Sr8Y6PuScTe16 (space group R-3m) | ML-r2SCAN+rVV10 | predicted bandgap energy: 0.00 eV
non-crystalline Zr21.8Pb9.4Bi6.4O62.5 | ML-r2SCAN with HSE06's shift (remark: a learned potential made the glass; this method failed a lab check) | predicted optical band gap E_g from the Tauc plot: 3.46 eV
Ta10Nb5Ge6C6 (space group Pmmn), (111) surface | ML-r2SCAN meta-GGA | E_surf: 2.21 J/m2
RbCaMgSiN3 (space group P21) | ML-r2SCAN meta-GGA | electronic dielectric constant: 4.44
Nb(110)/single-layer α-In2Se3 (octahedral In down) contact | ML-r2SCAN+rVV10 | work of adhesion W_adh for rigid separation: 5.91 J/m2
amorphous Hf50Mg31Mo19 oxide | ML-r2SCAN with HSE06's shift (remark: a learned potential made the glass; this method failed a lab check) | predicted optical band gap E_g from the Tauc plot: 4.02 eV
crystalline PtBa gate on a-ZrO2, with 7 interfacial O atoms per nm² | ML-r2SCAN meta-GGA (remark: a learned potential made the glass) | work of adhesion W_ad for rigid separation: 2.74 J/m2
non-crystalline NiH (atomic ratio Ni:H = 51:49, 2.050 g/cc) | ML-r2SCAN meta-GGA (remark: a learned potential made the glass) | DC dielectric constant: 14.0